Machine-learning estimates, not calculations

formula  method  remark  work of separation [J/m²]
film of TaIr3 (100) [Pm-3m] on SrPd5 (10-10) [P6/mmm]  ML-estimated r2SCAN+rVV10  -  4.6
Pd(001) on In2O3(11−20) (corundum structure)  ML-estimated r2SCAN+rVV10  this method failed a lab check: a work of adhesion's change between two substrates  1.6
film of Cu2SiS3 (010) [Cc] on Sr2SnS4 (100) [Ama2]  ML-estimated r2SCAN+rVV10  -  0.8
film of vanadium (100) [Im-3m] on ZrMo2 (110) [Fd-3m]  ML-estimated r2SCAN+rVV10  -  4.9
P6/mmm YCu5(10-10) on Pm-3m PaIr3(100)  ML-estimated r2SCAN+rVV10  -  4.3
film of BaNbO3 (100) [Pm-3m] on YGe3 (001) [Cmcm]  ML-estimated r2SCAN+rVV10  -  1.6
Fm-3m GeTe(110) on Fd-3m Ca2Nb2O7(110)  ML-estimated r2SCAN+rVV10  -  0.4
film of yttrium disilicide (101) [I41/amd] on Pm (0001) [P63/mmc]  ML-estimated r2SCAN+rVV10  -  2.6
film of La4Ti3O12 (0001) [R-3] on potassium telluride (111) [Fm-3m]  ML-estimated r2SCAN+rVV10  -  1
film of niobium (110) [Im-3m] on scandium nitride (100) [Fm-3m]  ML-estimated r2SCAN+rVV10  this method failed a lab check: work of separation  2.1
film of Pd2Ge (10-10) [P-62m] on Nb4N5 (001) [I4/m]  ML-estimated r2SCAN+rVV10  -  2.1
interface between titanium (0001) and N-terminated Ti3AlN (111) (antiperovskite structure)  ML-estimated r2SCAN+rVV10  this method has passed no lab check, and failed one on pairs that react  4.5
interface between silver (111) and potassium magnesium fluoride (110) (cubic perovskite structure)  ML-estimated r2SCAN+rVV10  this method failed a lab check: a work of adhesion's change between two substrates  0.4
film of copper(II) sulfide (0001) [P63/mmc] on Li2AgSb (110) [F-43m]  ML-estimated r2SCAN+rVV10  this method failed a lab check: work of separation  1.2
film of dinickel silicide (100) [Pnma] on iron platinum (001) [P4/mmm]  ML-estimated r2SCAN+rVV10  -  4.5
film of Pt3Si (110) [C2/m] on aluminum phosphide (110) [F-43m]  ML-estimated r2SCAN+rVV10  this method failed a lab check: work of separation  2.2
interface between Al3Sc (111) and ruthenium diboride (110) (ruthenium diboride structure)  ML-estimated r2SCAN+rVV10  this method has passed no lab check, and failed one on pairs that react  3.3
film of ruthenium (0001) [P63/mmc] on zirconium tritelluride (10-1) [P21/m]  ML-estimated r2SCAN+rVV10  -  2.3
film of indium bismuthide (102) [P4/nmm] on molybdenum mononitride (11-20) [P63mc]  ML-estimated r2SCAN+rVV10  -  1.7
film of triiron aluminide (100) [Fm-3m] on aluminum antimonide (110) [F-43m]  ML-estimated r2SCAN+rVV10  this method failed a lab check: work of separation  2
film of magnesium titanate (01-12) [R-3] on hafnium oxide (111) [Fm-3m]  ML-estimated r2SCAN+rVV10  -  1.3
P-6m2 MoP(10-11) on Fm-3m HgPo(100)  ML-estimated r2SCAN+rVV10  -  2
interface between titanium aluminide (101) and PdCoO2 (01−11) (delafossite structure)  ML-estimated r2SCAN+rVV10  this method has passed no lab check, and failed one on pairs that react  4.6
film of Ca4P2O (110) [I4/mmm] on titanium dioxide (110) [P42/mnm]  ML-estimated r2SCAN+rVV10  -  0.9
Pm-3m ScPt3(100) on P63/mmc Mg(0001)  ML-estimated r2SCAN+rVV10  -  3.8
Cmcm BaCu4S3(010) on Fm-3m CeO2(111)  ML-estimated r2SCAN+rVV10  -  0.6
P63/mmc Ti3Al(0001) on P63/mmc Ti2AlN(0001)  ML-estimated r2SCAN+rVV10  -  4.9
Cd(0001) on Hf-ended SrHfO3(101) (orthorhombic perovskite structure)  ML-estimated r2SCAN+rVV10  this method failed a lab check: a work of adhesion's change between two substrates  0.7
film of nickel antimonide (0001) [P63/mmc] on bismuth oxytelluride (101) [I4/mmm]  ML-estimated r2SCAN+rVV10  this method failed a lab check: work of separation  1.7
film of PtSn2 (111) [Fm-3m] on ditellurium pentoxide (100) [P21]  ML-estimated r2SCAN+rVV10  this method failed a lab check: work of separation  1.7
film of titanium (0001) [P63/mmc] on trinickel silicide (100) [Pm-3m]  ML-estimated r2SCAN+rVV10  -  5.8
P6/mmm YCo5(0001) on P3121 GeO2(10-10)  ML-estimated r2SCAN+rVV10  this method failed a lab check: work of separation  3.3